## BaPtBi (P-6m2)
ML-r2SCAN+rVV10 results
rigidity modulus: 19 GPa